Estimated by a model fitted to DFT

{"compound": "wurtzite aluminum nitride", "system": "arsenic–lithium defect pair (As_N–Li_Al)", "method": "ML-predicted DFT-HSE06", "remark": "shallow levels aren't counted", "E(0/+) - E_VBM [eV]": 1.93}
{"compound": "3C-gallium(III) phosphide", "system": "arsenic–hydrogen defect pair (As_Ga–Hᵢ)", "method": "estimated DFT-HSE06", "pair binding energy (positive if bound) for neutral defects [eV]": 1.46}
{"compound": "monoclinic ordered Hf₀.₅Zr₀.₅O₂", "space_group": "Pc", "system": "barium–vacancy defect pair (Ba_Zr–Va_Zr), an ordered alloy", "method": "estimated DFT-HSE06", "remark": "shallow levels aren't counted", "E(-/0) - E_VBM [eV]": 1.55}
{"compound": "monoclinic zirconium dioxide", "space_group": "P2₁/c", "system": "vacancy–chromium defect pair (Va_O–Crᵢ)", "method": "surrogate DFT-HSE06", "pair binding energy (positive if bound) for Va_O (q = 0) + Crᵢ (q = -1) -> (Va_O-Crᵢ) (q = -1) [eV]": 1.28}
{"compound": "wurtzite beryllia", "system": "diffusion of interstitial germanium, q=+4", "method": "ML-predicted DFT-r2SCAN", "migration barrier [eV]": 2.84}
{"compound": "ZB gallium(III) arsenide", "system": "carbon–copper defect pair (C_Ga–Cu_Ga)", "method": "ML-estimated DFT-HSE06", "pair binding energy (positive if bound) for C_Ga (q = +1) + Cu_Ga (q = -2) -> (C_Ga-Cu_Ga) (q = -1) [eV]": 0.75}
{"compound": "h-BN", "space_group": "P63/mmc", "system": "Mg on B's site next to interstitial Co", "method": "ML-DFT-HSE06", "pair binding energy (positive if bound) for Mg_B (q = -1) + Coᵢ (q = +1) -> (Mg_B-Coᵢ) (q = 0) [eV]": 2.14}
{"compound": "m-hafnia", "system": "niobium–fluorine defect pair (Nb_Hf–Fᵢ)", "method": "estimated DFT-HSE06", "pair binding energy (positive if bound) for Nb_Hf (q = 0) + Fᵢ (q = -1) -> (Nb_Hf-Fᵢ) (q = -1) [eV]": 0.14}
{"compound": "zinc-blende gallium antimonide", "system": "diffusion of interstitial calcium, q=+2", "method": "ML-predicted DFT-r2SCAN", "migration barrier [eV]": 1.3}
{"compound": "wurtzite zinc(II) oxide", "space_group": "P6₃mc", "system": "iron–yttrium defect pair (Fe_Zn–Y_Zn)", "method": "surrogate DFT-HSE06", "pair binding energy (positive if bound) for Fe_Zn (q = +1) + Y_Zn (q = +1) -> (Fe_Zn-Y_Zn) (q = +2) [eV]": -0.34}
{"compound": "2H-tungsten diselenide", "system": "oxygen–titanium defect pair (O_Se–Ti_W)", "method": "ML-DFT-HSE06", "remark": "shallow levels aren't counted", "E(-/0) - E_VBM [eV]": 0.18}
{"compound": "rhombohedral LAO", "space_group": "R3̄c", "system": "hafnium–strontium defect pair (Hf_La–Sr_Al)", "method": "estimated DFT-HSE06", "pair binding energy (positive if bound) for neutral defects [eV]": 4.77}
{"compound": "bixbyite scandia", "system": "vacancy-assisted diffusion of substitutional strontium on scandium sites, q=-4", "method": "ML-estimated DFT-HSE06", "migration barrier [eV]": 2.77}
{"compound": "sinoite (disilicon dinitride oxide)", "system": "germanium–nitrogen defect pair (Ge_Si–N_O)", "method": "ML-estimated DFT-HSE06", "pair binding energy (positive if bound) for neutral defects [eV]": 0.21}
{"compound": "α-quartz silicon dioxide", "system": "gallium–phosphorus defect pair (Ga_O–P_Si)", "method": "ML-DFT-HSE06", "remark": "shallow levels aren't counted", "E(2+/3+) - E_VBM [eV]": 1.1}
{"compound": "diamond cubic silicon", "space_group": "Fd3̄m", "system": "palladium–selenium defect pair (Pd_Si–Se_Si)", "method": "estimated DFT-HSE06", "pair binding energy (positive if bound) for Pd_Si (q = 0) + Se_Si (q = +2) -> (Pd_Si-Se_Si) (q = +2) [eV]": 1.06}
{"compound": "alpha-aluminum oxide", "space_group": "R3̄c", "system": "sodium–yttrium defect pair (Na_Al–Y_Al)", "method": "estimated DFT-HSE06", "pair binding energy (positive if bound) for Na_Al (q = 0) + Y_Al (q = 0) -> (Na_Al-Y_Al) (q = 0) [eV]": 0.53}
{"compound": "rutile stannic oxide", "space_group": "P4₂/mnm", "system": "niobium–tantalum defect pair (Nb_Sn–Ta_Sn)", "method": "ML-estimated DFT-HSE06", "pair binding energy (positive if bound) for E_F = E_v + E_g/2 [eV]": -0.22}
{"compound": "4H-silicon carbide", "system": "boron–fluorine defect pair (B_Si–F_C)", "method": "ML-estimated DFT-HSE06", "pair binding energy (positive if bound) for B_Si (q = -1) + F_C (q = +2) -> (B_Si-F_C) (q = +1) [eV]": 2.53}
{"compound": "wurtzite GaN", "space_group": "P63mc", "system": "F on N's site next to Y on Ga's site", "method": "ML-estimated DFT-HSE06", "remark": "shallow levels aren't counted", "E(0/2+) - E_VBM [eV]": 2.54}
{"compound": "diamond-cubic germanium", "system": "beryllium–fluorine defect pair (Beᵢ–Fᵢ)", "method": "ML-predicted DFT-HSE06", "pair binding energy (positive if bound) for p-type limit, E_F = E_v [eV]": 0.83}
{"compound": "cubic AsB", "system": "zinc at the boron position adjacent to nitrogen at the arsenic position", "method": "ML-predicted DFT-HSE06", "remark": "shallow levels aren't counted", "E(-/+) - E_VBM [eV]": 0.1}
{"compound": "ZnTe", "space_group": "F-43m", "system": "La migration by the interstitial mechanism, zinc-blende, charge +3", "method": "estimated DFT-r2SCAN", "migration barrier [eV]": 1.24}
{"compound": "bixbyite In2O3", "space_group": "Ia-3", "system": "F on O's site next to Mn on In's site", "method": "estimated DFT-HSE06", "pair binding energy (positive if bound) for F_O (q = +1) + Mn_In (q = 0) -> (F_O-Mn_In) (q = +1) [eV]": 0.12}
{"compound": "monoclinic IGZO (InGaZnO₄)", "space_group": "P2/m", "system": "cadmium–tungsten defect pair (Cd_Zn–W_Ga), an ordered alloy", "method": "ML-DFT-HSE06", "pair binding energy (positive if bound) for Cd_Zn (q = 0) + W_Ga (q = +2) -> (Cd_Zn-W_Ga) (q = +2) [eV]": 0.1}
{"compound": "bixbyite yttria", "system": "diffusion of interstitial sulfur, q=-2", "method": "ML-predicted DFT-HSE06", "migration barrier [eV]": 1.7}
{"compound": "alpha-quartz germania", "system": "fluorine–copper defect pair (F_O–Cuᵢ)", "method": "estimated DFT-HSE06", "pair binding energy (positive if bound) for F_O (q = +1) + Cuᵢ (q = +1) -> (F_O-Cuᵢ) (q = +2) [eV]": -0.57}
{"compound": "rock-salt magnesia", "system": "vacancy-assisted diffusion of substitutional potassium on magnesium sites, q=-3", "method": "ML-DFT-r2SCAN", "migration barrier [eV]": 2.38}
{"compound": "diamond-cubic carbon", "system": "vacancy-assisted diffusion of substitutional hydrogen on carbon sites, q=+1", "method": "ML-predicted DFT-HSE06", "migration barrier [eV]": 3.75}
{"compound": "zinc-blende aluminum arsenide", "system": "diffusion of interstitial tantalum, q=-1", "method": "ML-predicted DFT-r2SCAN", "migration barrier [eV]": 1.85}
{"compound": "A-lanthana", "system": "barium–strontium defect pair (Ba_La–Sr_La)", "method": "ML-DFT-HSE06", "pair binding energy (positive if bound) for n-type limit, E_F = E_c [eV]": -0.05}
{"compound": "zinc-blende Si₀.₅Ge₀.₅", "system": "carbon–vacancy defect pair (C_Ge–Va_Si), an ordered alloy", "method": "surrogate DFT-HSE06", "remark": "shallow levels aren't counted", "E(-/0) - E_VBM [eV]": 0.39}